Estimated by a model fitted to DFT

Crystal & Space group & System & Functional & Result \\
\hline
monoclinic HfO$_2$ & P2$_1$/c, no. 14 & defect pair of a S substitutional on O and an Y substitutional on Hf (S$_{O}$–Y$_{Hf}$) & surrogate HSE & pairing energy for S$_{O}^{+8}$ + Y$_{Hf}^{-1}$ ⇌ (S$_{O}$–Y$_{Hf}$)$^{+7}$ (positive means attraction) 1.9 eV \\
α-Al2O3 & R-3c & Be on Al's site next to Ge on Al's site & estimated HSE & pairing energy for Be$_{Al}^{+1}$ + Ge$_{Al}^{+1}$ ⇌ (Be$_{Al}$–Ge$_{Al}$)$^{+2}$ (positive means attraction) -0.12 eV \\
3C-SiC & F-43m & I on C's site next to O on C's site & ML-estimated HSE & pairing energy for I$_{C}^{+1}$ + O$_{C}^{0}$ ⇌ (I$_{C}$–O$_{C}$)$^{+1}$ (positive means attraction) 1.26 eV \\